Machine-learning estimates (not calculations)

[ML-r2SCAN meta-GGA] crystalline Pt3MoN4/amorphous HfO2, with 2 interfacial O atoms per nm² (remark: a learned potential made the glass; this method failed a lab check): effective work function = 4.85 eV
[ML-r2SCAN meta-GGA] Mg3Ir on amorphous HfO2 (remark: a learned potential made the glass; this method failed a lab check): effective work function = 3.31 eV